Calculated results with some random noise added

With approximate HSE06, we obtain for the N_C-Si_C pair in cubic diamond (C) a binding energy (positive if they attract) (N_C(-1) + Si_C(0) → N_C–Si_C(-1)) of 1.66 eV.

Calculations on the W monovacancy directly beside the V_Se defect in 2H-WSe2 in P63/mmc with approximate HSE06 yield a binding energy in the neutral charge state of 2.28 eV.

With approximate HSE06, we obtain for a complex of the H_i defect and the F-on-S substitution at nearest-neighbour separation in 2H-MoS2 in P63/mmc a pair binding energy for a Fermi level at mid-gap of 0.83 eV.

Calculations on the first-neighbour pair formed by the V_O defect and W occupying one Hf site in Hf0.5Zr0.5O2 in hafnia's polar orthorhombic form, with Hf and Zr in alternate (001) planes with approximate HSE06 yield a E_B (neutral) of 1.47 eV.

Calculations on the C_Si-Ge_Si pair in β-Si3N4 with approximate HSE06 yield a binding energy (attraction positive) for C_Si(-2) + Ge_Si(0) → C_Si–Ge_Si(-2) of 0.2 eV.

Calculations on a vacant Si site beside Se in place of one Si atom in silicon with approximate HSE06 yield a binding energy of the 0 complex of 3.14 eV.

Calculations on molybdenum in place of one indium atom beside germanium substituting for indium in bixbyite In2O3 with approximate HSE06 yield a Fermi-level-dependent binding energy at the conduction band's bottom of -0.76 eV.

Calculations on C on O's site next to Ta on Hf's site in m-HfO2 with approximate HSE06 yield a charge-conserving binding energy for C_O(+1) + Ta_Hf(+1) → C_O–Ta_Hf(+2) of 0.48 eV.

With approximate HSE06, we obtain for a complex of a Ga atom occupying an Al site and substitutional Mg on the Al sublattice in theta-Al2O3 in C2/m an energy released by the reaction Ga_Al(0) + Mg_Al(+1) → Ga_Al–Mg_Al(+1) of -0.04 eV.

Calculations on Hf on Ga's site next to a vacancy of Ga in β-Ga2O3 with approximate HSE06 (remark: Hf_Ga–v_Ga can rearrange into a lower defect; the host may rearrange around v_Ga(-2); v_Ga can rearrange into a lower defect) yield a binding energy (positive if they attract) (Fermi level at mid-gap) of 1.04 eV.

Calculations on the In_Ga substitutional defect and C on the Ga sublattice on neighbouring sites in wurtzite GaN with approximate HSE06 yield a binding energy (positive if they attract) (C_Ga(+1) + In_Ga(0) + e⁻ → C_Ga–In_Ga(0)) of 0.61 eV.

Calculations on the first-neighbour pair formed by the H_i defect and Cd substituting for Ga in zinc-blende GaP with approximate HSE06 yield a binding energy with pair and constituents neutral of 2.81 eV.

With approximate HSE06, we obtain for Cl in place of one C atom next to P in place of one C atom in 4H-SiC in P63mc (remark: Cl_C–P_C(+4) may not be converged) an energy gain upon Cl_C(+3) + P_C(+1) → Cl_C–P_C(+4) of -1.85 eV.

With approximate HSE06, we obtain for Zn occupying one Ga site with the As monovacancy as its nearest neighbour in zinc-blende GaAs in F-43m (remark: v_As can rearrange into a lower defect) a pair binding energy (Zn_Ga(-1) + v_As(+3) → Zn_Ga–v_As(+2)) of 1.2 eV.

Calculations on the Cl_O substitutional defect and Hf substituting for Zr side by side in monoclinic ZrO2 in P21/c with approximate HSE06 yield a binding energy (positive if they attract) (Cl_O(0) + Hf_Zr(0) → Cl_O–Hf_Zr(0)) of -0.38 eV.

Calculations on a nearest-neighbor pair of a H interstitial and substitutional Sn on the In sublattice in crystalline InGaZnO4, with Ga and Zn ordered in rows with approximate HSE06 yield a binding energy at E_F = mid-gap of -0.57 eV.